CuYBaO3 [Cmcm]
functional: ML-DFT (r2SCAN)
estimated band gap: 2.6 eV

N6H6S6 [P21/c]
functional: ML-r2SCAN+rVV10
estimated band gap: 2.4 eV

TcLi2Br6 [P42/nmc]
functional: ML-DFT (r2SCAN)
estimated band gap: 1.6 eV

Re4V5 [I4/mmm]
functional: ML-DFT (r2SCAN)
estimated band gap: 0.0 eV